At the ML-r2SCAN and r2SCAN+rVV10 level, Ag2InGaTe2S2 (C2) shows a highest polar longitudinal frequency of 345 cm-1.
According to ML-r2SCAN, ThSc8Si2S9 (C2/m, No. 12) has a mean interband ε2 from 800 to 2500 nm of 7.
According to ML-r2SCAN, Mg2SnSbS3 (Imm2) has a density of 3.6 g/cm³.
According to ML-r2SCAN+rVV10, C2Na12FeN10O6 (P-1, No. 2) has a Young's modulus of 63 GPa.